{"formula": "Ag3NaO8Sc4", "sg": "No. 194", "xc": "ML-DFT-r2SCAN", "hole mass (along c) [m_e]": 5.8}
{"formula": "Au2Co3Cr3Rh4", "sg": "No. 139", "xc": "ML-DFT-r2SCAN", "log moment slope with log volume": 1.02}